# ML estimates (not first-principles results)

crystal; space group; case; functional; remark; result
L21 Co2FeAl(111)/tetragonal CdGeAs2(101) junction; -; -; ML-r2SCAN+rVV10; this method failed a lab check; work of separation W_sep 2.84 J m-2
AlCa2O6W; No. 139; -; ML-HSE06 hybrid DFT; -; predicted bandgap 1.29 eV
NbRh on 4H-SiC(000-1); -; -; ML-r2SCAN meta-GGA; -; interface energy 0.86 J m-2
MgBr2·2H2O; C2/m; (001) surface, from the bulk band edges; ML-HSE06 hybrid DFT; -; IP 7.69 eV
Ba2O4Zr; No. 139; nitrogen on the oxygen site; ML-r2SCAN with HSE06 band edges; further charges may be stable; charge-state transition level (0/1-) referenced to the VBM 1.89 eV
Ca2K2Mg; No. 123; pair of Ca_Mg and Mg_Ca antisite defects, charge: 0; ML-r2SCAN meta-GGA; -; ΔE for site exchange of a nearby atom pair 0.19 eV
CaFeO24P6Sb2V; No. 146; -; ML-r2SCAN+U; -; predicted bandgap 1.19 eV
a-Si0.6Y0.35Ti0.05O1.443N0.255; -; -; an ML model of a learned potential; -; mass per unit volume 3.53 g cm⁻³